# Surrogate-model predictions for possibly hypothetical materials (not simulated directly)

With ML-DFT (r2SCAN), we obtain for In$_4$SbAsTe$_2$ [P$\bar{4}$2m, tetragonal] a reflectivity at the dip of 30.9 %.
Calculations on CsAu$_3$In$_4$ [P4/mmm, tetragonal] with ML-DFT (r2SCAN) yield a reflectivity at the dip of 62.9 %.
With ML-DFT (r2SCAN), we obtain for HfNbSe [P4/nmm, tetragonal] a reflectivity at the dip of 36.7 %.
With ML-r2SCAN+rVV10, we obtain for Sn4OS4 [I4/m] a reflectivity at the dip of 30.7 %.
With ML-DFT (r2SCAN), we obtain for CaLa2Au3 [P4/mmm] a reflectivity at the dip of 33.3 %.
With ML-DFT (r2SCAN), we obtain for Ca3Cu4P2 [P-62m] a reflectivity at the dip of 37.4 %.
Calculations on ScPdBi [P6$_3$/mmc, hexagonal] with ML-r2SCAN+rVV10 yield a reflectivity at the dip of 45.4 %.
With ML-DFT (r2SCAN), we obtain for Ag$_6$CuF$_8$ [R$\bar{3}$m, rhombohedral] a reflectivity at the dip of 8.3 %.
With ML-DFT (r2SCAN), we obtain for YSrRhP [F$\bar{4}$3m, cubic] a reflectivity at the dip of 34.7 %.
Calculations on Sn2InSbO4 [P-3m1] with ML-r2SCAN+U yield a reflectivity at the dip of 29.0 %.
With ML-DFT (r2SCAN), we obtain for Ta3Nb2W [P21/m] a reflectivity at the dip of 47.3 %.
With ML-DFT (r2SCAN), we obtain for Mg2IrSb [P63/mmc] a reflectivity at the dip of 39.7 %.
With ML-DFT (r2SCAN), we obtain for Ca$_7$Bi$_7$AsIr$_7$Pd [Pnma, orthorhombic] a reflectivity at the dip of 37.8 %.
Calculations on Sc$_2$AgZn$_3$ [Pmm2, orthorhombic] with ML-DFT (r2SCAN) yield a reflectivity at the dip of 36.7 %.
Calculations on Y$_6$SnSe$_3$S$_2$ [C2/m, monoclinic] with ML-DFT (r2SCAN) yield a reflectivity at the dip of 25.3 %.
With ML-DFT (r2SCAN), we obtain for CaSb$_3$ [P4mm, tetragonal] a reflectivity at the dip of 52.9 %.
With ML-DFT (r2SCAN), we obtain for Ba2Ag4Cd5 [Fmmm] a reflectivity at the dip of 56.5 %.
With ML-DFT (r2SCAN), we obtain for Rh2Zn3Al [R-3m] a reflectivity at the dip of 38.9 %.
With ML-DFT (r2SCAN), we obtain for Zr3VAl4 [R-3m] a reflectivity at the dip of 48.7 %.
With ML-DFT (r2SCAN), we obtain for IrNi3 [Cmcm] a reflectivity at the dip of 65.3 %.
With ML-r2SCAN+rVV10, we obtain for Ag2Te2Se [P-42m] a reflectivity at the dip of 19.8 %.
With ML-DFT (r2SCAN), we obtain for Ag$_3$RhSi$_2$AlSn$_2$ [C2, monoclinic] a reflectivity at the dip of 54.2 %.
Calculations on CdSb$_3$Pt$_{20}$Au$_4$ [P4/mmm, tetragonal] with ML-DFT (r2SCAN) yield a reflectivity at the dip of 59.7 %.
With ML-DFT (r2SCAN), we obtain for Np6GeFe3S2 [C2/m] a reflectivity at the dip of 44.4 %.
With ML-DFT (r2SCAN), we obtain for Sr2Pd3Hf6 [P-62m] a reflectivity at the dip of 44.6 %.
With ML-DFT (r2SCAN), we obtain for Ca$_9$Al$_6$Ga$_{23}$Si$_2$Ni$_{10}$ [P4/mmm, tetragonal] a reflectivity at the dip of 52.5 %.
Calculations on CoRhBa2Ge2 [P63/m] with ML-DFT (r2SCAN) yield a reflectivity at the dip of 35.8 %.
With ML-DFT (r2SCAN), we obtain for V7Mo3Ca2 [Cm] a reflectivity at the dip of 52.6 %.
Calculations on DyMoC$_2$ [Pnma, orthorhombic] with ML-DFT (r2SCAN) yield a reflectivity at the dip of 43.3 %.
Calculations on La$_4$Zr$_9$Sc$_2$Al$_9$ [P4mm, tetragonal] with ML-DFT (r2SCAN) yield a reflectivity at the dip of 51.8 %.
With ML-r2SCAN+rVV10, we obtain for Cu$_3$OMo$_3$ [P6$_3$/m, hexagonal] a reflectivity at the dip of 53.6 %.
With ML-DFT (r2SCAN), we obtain for Sc$_6$PSe$_3$Zn$_2$ [C2/m, monoclinic] a reflectivity at the dip of 30.8 %.